Estimates for ideal, clean interfaces

V$_3$S (110) (I-42m) covered by NdSe (100) (Fm-3m) / ML-r2SCAN+rVV10 / ideal work of separation (W$_{sep}$) 1.91 J/m²